Estimates for ideal, clean interfaces

Mo(110) on K-ended KMgF3(001) (cubic perovskite structure) by ML-estimated r2SCAN+rVV10 (remark: this method failed a lab check: a work of adhesion's change between two substrates) → work of separation 0.34 J/m²
NdN (100) [Fm3̄m] with a Nb (110) [Im3̄m] overlayer by ML-estimated r2SCAN+rVV10 (remark: this method failed a lab check: work of separation) → work of separation 2.34 J/m²
Im-3m Ta(111) on Pnma ZrPtGe(001) by ML-estimated r2SCAN+rVV10 → work of separation 4.73 J/m²
MnF₂ (110) [P4₂/mnm] with a SrY₂O₄ (001) [Pnma] overlayer by ML-estimated r2SCAN+rVV10 → work of separation 1.15 J/m²
I4/mcm Hf2Si(101) on Fd-3m LaMg2(110) by ML-estimated r2SCAN+rVV10 → work of separation 2.28 J/m²
P63/mmc Ti2AlN(0001) on P6/mmm NbB2(0001) by ML-estimated r2SCAN+rVV10 → work of separation 7.32 J/m²
P3121 Se(10-10) on P-3c1 Mg4Nb2O9(0001) by ML-estimated r2SCAN+rVV10 → work of separation 0.52 J/m²
ThO₂ (110) covered by Rh (111) by ML-estimated r2SCAN+rVV10 (remark: this method failed a lab check: a work of adhesion's change between two substrates) → work of separation 1.38 J/m²
Cu₃PSe₄ (110) [Pmn2₁] with an AlGaN₂ (110) [Pmc2₁] [wurtzite (10-10)] overlayer by ML-estimated r2SCAN+rVV10 → work of separation 0.85 J/m²
MgS (100) [Fm3̄m] with a LaAlO₃ (100) [Pm3̄m] overlayer by ML-estimated r2SCAN+rVV10 → work of separation 1.08 J/m²
Pm-3n W(111) on P-3m1 Sb2Te(0001) by ML-estimated r2SCAN+rVV10 → work of separation 3.26 J/m²
Fm-3m NaBr(110) on Pnma SrHfO3(001) by ML-estimated r2SCAN+rVV10 → work of separation 1.06 J/m²
RuSi (110) covered by Nb (110) by ML-estimated r2SCAN+rVV10 (remark: this method has passed no lab check, and failed one on pairs that react) → work of separation 4.2 J/m²
CdGeAs₂ (110) [I4̄2d] with an AgInSe₂ (110) [I4̄2d] overlayer by ML-estimated r2SCAN+rVV10 → work of separation 1.05 J/m²
Cr₃C₂ (001) [Pnma] with a TiRu (110) [Pm3̄m] overlayer by ML-estimated r2SCAN+rVV10 → work of separation 5.07 J/m²
SrMg (111) [Pm3̄m] with an YSi₂ (101̄1) [P6/mmm] overlayer by ML-estimated r2SCAN+rVV10 → work of separation 1.56 J/m²
P63/mmc Nb2AlC(0001) on Pm-3n V3Ge(111) by ML-estimated r2SCAN+rVV10 → work of separation 4.26 J/m²
LiZnP (110) [F4̄3m] with a NiB (111) [Cmcm] overlayer by ML-estimated r2SCAN+rVV10 (remark: this method failed a lab check: work of separation) → work of separation 1.29 J/m²
I4/mcm Hf2Si(211) on P-3m1 Ac2O3(0001) by ML-estimated r2SCAN+rVV10 (remark: this method failed a lab check: work of separation) → work of separation 1.65 J/m²
P63/mmc Ti(0001) on P63/mmc CaIn2P2(10-10) by ML-estimated r2SCAN+rVV10 (remark: this method failed a lab check: work of separation) → work of separation 2.24 J/m²
SiC (110) [F4̄3m] with a CaF₂ (110) [Fm3̄m] overlayer by ML-estimated r2SCAN+rVV10 → work of separation 1.24 J/m²
LaBO₃ (100) [Pnma] with a PdSi (101) [Pnma] overlayer by ML-estimated r2SCAN+rVV10 (remark: this method failed a lab check: work of separation) → work of separation 0.93 J/m²
TaN-terminated Ta₂N (112̄1) covered by CuZn (110) by ML-estimated r2SCAN+rVV10 (remark: this method has passed no lab check, and failed one on pairs that react) → work of separation 3.1 J/m²
SrAg₅ (101̄0) [P6/mmm] with an Er (101̄0) [P6₃/mmc] overlayer by ML-estimated r2SCAN+rVV10 → work of separation 2.39 J/m²
AgScO₂ (011̄2) [R3̄m] with a VN (100) [Fm3̄m] overlayer by ML-estimated r2SCAN+rVV10 (remark: this method failed a lab check: work of separation) → work of separation 1.23 J/m²
P4/mmm FePt(001) on I4/mmm Sr3Ti2O7(001) by ML-estimated r2SCAN+rVV10 (remark: this method failed a lab check: work of separation) → work of separation 0.75 J/m²
AuBr (001) [P4₂/ncm] with a MnPt (001) [P4/mmm] overlayer by ML-estimated r2SCAN+rVV10 (remark: this method failed a lab check: work of separation) → work of separation 1.11 J/m²
Mg (101̄1) [P6₃/mmc] with an ErSb (100) [Fm3̄m] overlayer by ML-estimated r2SCAN+rVV10 → work of separation 1.18 J/m²
YOF (011̄2) [R3̄m] with an YB₂ (101̄0) [P6/mmm] overlayer by ML-estimated r2SCAN+rVV10 (remark: this method failed a lab check: work of separation) → work of separation 2.23 J/m²
I4/mcm TiSb2(110) on Pa-3 PdSb2(100) by ML-estimated r2SCAN+rVV10 → work of separation 1.42 J/m²
RbAlF₄ (100) [P4/mbm] with a Tl (101̄1) [P6₃/mmc] overlayer by ML-estimated r2SCAN+rVV10 (remark: this method failed a lab check: work of separation) → work of separation 0.3 J/m²
RbO (011) [Immm] with a Ba₃As₂O₈ (011̄2) [R3̄m] overlayer by ML-estimated r2SCAN+rVV10 → work of separation 0.6 J/m²